These calculated values have been blurred a little, so none is exact

compound & system & theory & result \\
\hline
alpha-Al$_2$O$_3$ & pair made of H in an interstitial position and C substituting for O & approximate DFT-HSE06 & pairing energy ($\mathrm{C_{O}}$[−2] + $\mathrm{H_{i}}$[+1] ⇌ ($\mathrm{C_{O}}$-$\mathrm{H_{i}}$)[−1], energy cost of separating the pair) 4.4 eV \\
zinc-blende BN & interstitial Au ($\mathrm{Au_{i}}$) diffusion, q = +1 & approximate DFT-HSE06 & E$_{mig}$ for 3D diffusion 3.55 eV \\